Neural-network predictions for real and hypothetical materials (not first-principles results):

Q: What does ML-HSE06 + SOC give for In0.4375Ga0.5625P/InP on GaP(110) (remark: this method failed a lab check)?
A: The conduction-band edge of InP above that of In0.4375Ga0.5625P is -0.39 eV.

Q: What does ML-HSE06 + SOC give for an In0.1875Al0.8125As0.875Sb0.125/In0.5Al0.375Ga0.125As0.875Sb0.125 heterostructure, pseudomorphic on In0.875Al0.125As(001) (remark: this method failed a lab check)?
A: The conduction-band edge of In0.5Al0.375Ga0.125As0.875Sb0.125 above that of In0.1875Al0.8125As0.875Sb0.125 is -0.49 eV.